Surrogate-model predictions

Formula & Symmetry & Case & Functional & Remark & Result \\
\hline
beta-Si$_{3}$N$_{4}$ & - & C–Fe defect pair (C$_\text{N}$–Fe$_\text{i}$) & estimated HSE06 & shallow levels aren't counted & acceptor ionization energy (-1/0) 4.16 eV \\
4H-SiC & P63mc & P on C's site next to a vacancy of Si & ML-predicted HSE06 & shallow levels aren't counted & E(-3/-2) - E$_{VBM}$ 2.78 eV \\
hexagonal La$_{2}$O$_{3}$ & - & Nb–Sr defect pair (Nb$_\text{La}$–Sr$_\text{La}$) & ML-predicted HSE06 & shallow levels aren't counted & E(-2/-1) - E$_{VBM}$ 5.05 eV \\
baddeleyite (ZrO$_{2}$) & - & Ga–Sn defect pair (Ga$_\text{Zr}$–Sn$_\text{Zr}$) & ML-predicted HSE06 & shallow levels aren't counted & E(-3/-1) - E$_{VBM}$ 4.26 eV \\
BN & F-43m & Hf on B's site next to O on N's site & surrogate HSE06 & shallow levels aren't counted & E(+1/+2) - E$_{VBM}$ 3.44 eV \\
sphalerite (ZnS) & - & C–Ge defect pair (C$_\text{Zn}$–Ge$_\text{Zn}$) & ML-predicted HSE06 & shallow levels aren't counted & E(+2/+4) - E$_{VBM}$ 0.71 eV \\
polar orthorhombic HfO$_{2}$ & Pca2$_{1}$, No. 29 & La–vacancy defect pair (La$_\text{Hf}$–V$_\text{Hf}$) & ML-estimated HSE06 & shallow levels aren't counted & E(-3/-2) - E$_{VBM}$ 1.99 eV \\
Si & - & Cu–Fe defect pair (Cu$_\text{i}$–Fe$_\text{i}$) & ML-HSE06 & shallow levels aren't counted & E(0/+1) - E$_{VBM}$ 0.92 eV \\
α-quartz SiO$_{2}$ & - & As–Y defect pair (As$_\text{Si}$–Y$_\text{Si}$) & estimated HSE06 & shallow levels aren't counted & E(+1/+2) - E$_{VBM}$ 0.18 eV \\
GaN & - & Ta–Be defect pair (Ta$_\text{Ga}$–Be$_\text{i}$) & ML-predicted HSE06 & shallow levels aren't counted & E(+1/+2) - E$_{VBM}$ 2.94 eV \\
AlN & - & B–Fe defect pair (B$_\text{Al}$–Fe$_\text{Al}$) & ML-estimated HSE06 & shallow levels aren't counted & E(0/+1) - E$_{VBM}$ 0.71 eV \\
GaAs & - & Li–Mn defect pair (Li$_\text{Ga}$–Mn$_\text{i}$) & estimated HSE06 & shallow levels aren't counted & acceptor ionization energy (-1/0) 1.03 eV \\
rutile TiO$_{2}$ & P4$_{2}$/mnm, No. 136 & Ca–Cl defect pair (Ca$_\text{Ti}$–Cl$_\text{O}$) & ML-predicted HSE06 & shallow levels aren't counted & E(-1/+1) - E$_{VBM}$ 0.59 eV \\
theta-Al$_{2}$O$_{3}$ & - & In–Zn defect pair (In$_\text{Al}$–Zn$_\text{Al}$) & ML-HSE06 & shallow levels aren't counted & acceptor ionization energy (-1/0) 1.01 eV \\
rutile GeO2 & P42/mnm & Sn on Ge's site next to a vacancy of O & estimated HSE06 & shallow levels aren't counted & E(0/+2) - E$_{VBM}$ 2.17 eV \\
HfZrO4 & Pc & Ag on Zr's site next to Si on Hf's site, an ordered alloy & ML-HSE06 & shallow levels aren't counted & E(-2/-1) - E$_{VBM}$ 1.71 eV \\
cubic CeO$_{2}$ & - & Ca–Te defect pair (Ca$_\text{Ce}$–Te$_\text{O}$) & surrogate HSE06 & shallow levels aren't counted & E(0/+2) - E$_{VBM}$ 1.42 eV \\
bixbyite In$_{2}$O$_{3}$ & Ia-3, No. 206 & Hf–S defect pair (Hf$_\text{In}$–S$_\text{O}$) & surrogate HSE06 & shallow levels aren't counted & E(+1/+3) - E$_{VBM}$ 1.25 eV \\
hafnon (HfSiO$_{4}$) & - & Mo–P defect pair (Mo$_\text{Hf}$–P$_\text{Si}$) & estimated HSE06 & shallow levels aren't counted & E(0/+1) - E$_{VBM}$ 4.59 eV \\
InP & - & Ga–Te defect pair (Ga$_\text{P}$–Te$_\text{P}$) & estimated HSE06 & shallow levels aren't counted & acceptor ionization energy (-1/0) 0.91 eV \\
InGaZnO4 & P2/m & K on Ga's site next to interstitial H, an ordered alloy & surrogate HSE06 & shallow levels aren't counted & E(+1/+2) - E$_{VBM}$ 0.04 eV \\
GaP & - & Ga–Cl defect pair (Ga$_\text{P}$–Cl$_\text{i}$) & ML-estimated HSE06 & shallow levels aren't counted & E(0/+1) - E$_{VBM}$ 0.66 eV \\
ZnO & - & As–N defect pair (As$_\text{Zn}$–N$_\text{O}$) & ML-HSE06 & shallow levels aren't counted & E(0/+1) - E$_{VBM}$ 2.18 eV \\
CaF2 & Fm-3m & Ga on Ca's site next to interstitial Cu & surrogate HSE06 & shallow levels aren't counted & E(+2/+3) - E$_{VBM}$ 2.81 eV \\
monoclinic Ga$_{2}$O$_{3}$ & - & Ba–Zr defect pair (Ba$_\text{Ga}$–Zr$_\text{Ga}$) & ML-estimated HSE06 & shallow levels aren't counted & E(0/+1) - E$_{VBM}$ 0.94 eV \\
rhombohedral LaAlO$_{3}$ & - & Nb–Na defect pair (Nb$_\text{Al}$–Na$_\text{i}$) & estimated HSE06 & shallow levels aren't counted & E(+2/+3) - E$_{VBM}$ 3.63 eV \\
Si$_{2}$N$_{2}$O & Cmc2$_{1}$, No. 36 & Hf–P defect pair (Hf$_\text{Si}$–P$_\text{O}$) & ML-predicted HSE06 & shallow levels aren't counted & E(-2/-1) - E$_{VBM}$ 6.42 eV \\
ZrSiO$_{4}$ & I4$_{1}$/amd, No. 141 & Be–H defect pair (Be$_\text{i}$–H$_\text{i}$) & ML-HSE06 & shallow levels aren't counted & E(-1/+1) - E$_{VBM}$ 5.71 eV \\
2H-WS2 & P63/mmc & Nb on W's site next to interstitial Be & ML-estimated HSE06 & shallow levels aren't counted & E(0/+1) - E$_{VBM}$ 1.34 eV \\
2H-MoS2 & P63/mmc & As on S's site next to Ta on Mo's site & ML-estimated HSE06 & shallow levels aren't counted & E(-2/-1) - E$_{VBM}$ 0.96 eV \\